Estimates, from a fitted model

# ML-estimated bulk modulus [gigapascals]; ML-estimated maximum zone-centre phonon frequency [cm-1]; ML-estimated thermal conductivity [W m⁻¹ K⁻¹]
Hf$_{0.09}$Zr$_{0.91}$Zn$_2$ is 109 266 19.1
NbSnS is 105 361 9.7
Ta$_{0.07}$W$_{0.93}$B is 362 672 37.6
B1 Ge3 Na1 O8 is 80 1210 2.60
Ir1 S1 Ti2 is 183 396 8.4
C2 Li2 O6 Sr1 is 54 1454 1.73
cuprous fluoride is 62 282 2.26
Cd2Si (Fm-3m) is 63 202 10.5
Tl$_{0.8}$In$_{0.82}$Sn$_{0.18}$Se$_2$ is 24.2 233 0.425
Li15Ge4 is 28.8 424 2.77
Al(IO3)3 (P63) is 37.9 872 1.50
CrCoAlPb is 114 309 6.7
As1 Cs1 Mg1 is 23.1 281 2.30
Se4 Tb7 is 68 179 4.91
Hg3 K2 S4 is 26.3 335 0.61
Ag1 C1 Ti1 V1 is 159 658 21.0
Mo0.27Nb0.73Te2 (R3m) is 45.0 277 2.29
NbCrS4 is 49.5 416 5.1
C2 O6 Sr1 Zn1 is 86 1443 2.28
Mn2Al2O7 is 194 776 7.3
ErSiAlO5 is 158 1043 4.00
Cs2Si is 11.2 308 0.63
In2 Si1 Zr1 is 91 303 27.2
Cr2 K2 O8 Sr1 is 41.5 928 1.88
C4 N4 Rh2 Zn1 is 52 2192 4.17
Mn1 S3 Sb1 is 35.9 333 1.47
Nd3 O8 Re1 is 141 787 1.93
FeSb (Pnma) is 87 254 3.90
monoclinic Fe$_{0.9}$Mn$_{0.1}$AsS (P2$_1$/c) is 116 445 7.3
Cl2 Ni1 O4 is 35.2 1025 3.06
Ag4 Na3 S4 is 43.4 273 0.77
EuH3 (Cmcm) is 38.8 1517 4.85